Machine-learning estimates, not calculations

compound; theory; remark; interfacial work of separation [J/m2]
cubic CoGa(110)/orthorhombic YScO3(001) stack; ML-estimated r2SCAN+rVV10; this method failed a lab check: work of separation; 1.4
tetragonal Nb5Se4(110)/cubic YB6(110) stack; ML-estimated r2SCAN+rVV10; -; 1.3
TaN(10-10) [P-62m]/cubic ScSe(100) stack; ML-estimated r2SCAN+rVV10; -; 2.7
tetragonal Ta2Si(112)/TaN(11-20) [P-62m] stack; ML-estimated r2SCAN+rVV10; -; 3.4
tetragonal Zr3Te(100)/hexagonal TaB2(10-11) stack; ML-estimated r2SCAN+rVV10; -; 2.6
SiO2(001) [P4_12_12]/tetragonal ZrGeO4(001) stack; ML-estimated r2SCAN+rVV10; -; 2.7
Cmcm HfGe2(010) on Fm-3m Au(100); ML-estimated r2SCAN+rVV10; -; 2.7
I41/amd Sn(100) on Fm-3m LaSb(100); ML-estimated r2SCAN+rVV10; -; 1
orthorhombic RuP2(001)/trigonal ThCu2P2(10-11) stack; ML-estimated r2SCAN+rVV10; -; 1.7
rhombohedral MoB2(10-11)/TiO2(100) [P4_2/mnm] stack; ML-estimated r2SCAN+rVV10; this method failed a lab check: work of separation; 2.3
cubic TiN(100)/trigonal Ti2O(01-11) stack; ML-estimated r2SCAN+rVV10; -; 2.4
Al(111) on CaTiO3(100) (orthorhombic perovskite type); ML-estimated r2SCAN+rVV10; this method failed a lab check: a work of adhesion's change between two substrates; 1
cubic Pd(100)/tetragonal AgInS2(110) stack; ML-estimated r2SCAN+rVV10; this method failed a lab check: work of separation; 2.2
orthorhombic SiS2(010)/cubic LiCl(100) stack; ML-estimated r2SCAN+rVV10; -; 0.2
orthorhombic NbB(010)/cubic Mo3Ge(100) stack; ML-estimated r2SCAN+rVV10; -; 4.7
cubic YRh2(111)/cubic TaN(100) stack; ML-estimated r2SCAN+rVV10; -; 2.4